Machine-learning estimates, not calculations

Task: estimate the ML-HSE06 result for the (Ta_Hf–Mn_Hf) defect complex in o-hafnium oxide (space group Pca2_1, orthorhombic) (remark: shallow levels aren't counted).
Answer: E(2-/3-) - E_VBM 5.11 eV